Neural-network predictions for real and hypothetical materials (not calculations)

With ML-r2SCAN+U, we obtain for NpK$_2$RbCl$_6$ (space group R3) an effective mass of electrons of 33 mₑ.

Calculations on TaBaO$_2$N (space group P4mm) with ML-HSE06 yield an ε$_∞$ of 5.12.

With ML-r2SCAN+rVV10, we obtain for Nd$_2$V$_2$H$_{12}$C$_{10}$O$_{11}$ (space group Pbcn) a formation energy per atom of -1.18 eV/atom.

With ML-r2SCAN, we obtain for the (023) surface of MoGaSi (space group Cmcm) an electron work function of 4.48 eV.

Calculations on the crystalline NiPt/a-ZrO$_2$ interface with ML-r2SCAN (remark: a learned potential made the glass) yield an unrelaxed work of adhesion of 1.45 J m-2.

Calculations on an amorphous SiO$_2$–HfO$_2$ dielectric stack incorporating a layer of W–Sn–O with cation fractions of 75% W and 25% Sn with ML-r2SCAN (remark: a learned potential made the glass; this method failed a lab check; the HfO2 is largely crystalline) yield a gate threshold voltage shift of -0.245 V.

With ML-r2SCAN with HSE06 band edges, we obtain for ScB2 on 3C-SiC(110) (remark: this method failed a lab check) an electron injection barrier of 0.65 eV.

Calculations on the (103) surface of Al4AsN3 (space group I-42m) with ML-r2SCAN yield an E$_{surf}$ of 2.11 J m-2.

Calculations on non-crystalline Ga–Ge–Se (11 at.% Ga, 36 at.% Ge and 53 at.% Se) with ML-HSE06 (remark: a learned potential made the glass) yield a predicted E$_{gap}$ (excl. tail states) of 2.01 eV.

Calculations on a (100) slab of Zn$_2$CaO$_3$ (space group P2$_1$/c) with ML-RPBE yield a ΔE_COOH* (RPBE) of 0.27 eV.

With ML-r2SCAN and r2SCAN+rVV10, we obtain for InRbTe$_2$ (space group R$\bar{3}$m) an ε(0) of 14.6.

Calculations on non-crystalline Ge–Si–As–Se (28 at.% Ge, 2 at.% Si, 9 at.% As and 61 at.% Se) with ML-r2SCAN+D3 (remark: a learned potential made the glass) yield an E$_{form}$ of -0.15 eV/atom.

With ML-r2SCAN+rVV10, we obtain for GaAg$_3$Te$_3$ (space group Pnma) a formation energy per atom of -0.15 eV/atom.

Calculations on the Ta$_3$Sc/a-ZrO$_2$ interface with ML-r2SCAN (remark: a learned potential made the glass; this method failed a lab check) yield an effective gate work function φ$_m$,eff of 3.70 eV.

Calculations on S on Cl's site in PSCl (space group P21/m) with ML-DD-RSH-CAM (remark: further charges may be stable) yield a (0/-) thermodynamic transition level above the valence band edge of 1.83 eV.

With ML-r2SCAN, we obtain for non-crystalline SiAlON (23.7 at.% Si, 12.2 at.% Al, 60.9 at.% O and 3.2 at.% N) (remark: a learned potential made the glass) an E$_{form}$ of -2.84 eV/atom.